Q: What does ML-r2SCAN+rVV10 give for CrCs<sub>2</sub>Te<sub>4</sub> [#62]?
A: The ΔH<sub>f</sub> (incl. SOC) is -0.8 eV/atom.

Q: What does ML-r2SCAN+rVV10 give for CaGe<sub>2</sub>H<sub>6</sub> [#12]?
A: The ΔH<sub>f</sub> (incl. SOC) is -0.2 eV/atom.

Q: What does ML-r2SCAN meta-GGA give for copper manganese tin sulfide (Cu<sub>2</sub>MnSnS<sub>4</sub>) [#111]?
A: The ΔH<sub>f</sub> (incl. SOC) is -0.6 eV/atom.

Q: What does ML-r2SCAN meta-GGA give for Al<sub>6</sub>AuPt<sub>5</sub> [#65]?
A: The ΔH<sub>f</sub> (incl. SOC) is -0.9 eV/atom.

Q: What does ML-r2SCAN meta-GGA give for ZnPt<sub>4</sub>La<sub>5</sub> [#123]?
A: The ΔH<sub>f</sub> (incl. SOC) is -1.0 eV/atom.

Q: What does ML-r2SCAN+rVV10 give for GdKSe<sub>2</sub> [#166]?
A: The ΔH<sub>f</sub> (incl. SOC) is -2.0 eV/atom.

Q: What does ML-r2SCAN meta-GGA give for SmBi2Te4I [P4/mmm]?
A: The ΔH<sub>f</sub> (incl. SOC) is -0.7 eV/atom.

Task: estimate the ML-r2SCAN meta-GGA result for Pt<sub>2</sub>SnInHo<sub>2</sub> [#164].
Answer: ΔH<sub>f</sub> (incl. SOC) -1.1 eV/atom

Task: estimate the ML-r2SCAN meta-GGA result for Ca<sub>4</sub>P<sub>2</sub>Te [#63].
Answer: ΔH<sub>f</sub> (incl. SOC) -1.4 eV/atom

Task: estimate the ML-r2SCAN meta-GGA result for NaRaGaF6 [P21/c].
Answer: ΔH<sub>f</sub> (incl. SOC) -3.4 eV/atom

Task: estimate the ML-r2SCAN+rVV10 result for Th<sub>3</sub>CaP<sub>4</sub> [#65].
Answer: ΔH<sub>f</sub> (incl. SOC) -1.7 eV/atom

Q: What does ML-r2SCAN meta-GGA give for CeReB4 [Pbam]?
A: The ΔH<sub>f</sub> (incl. SOC) is -0.6 eV/atom.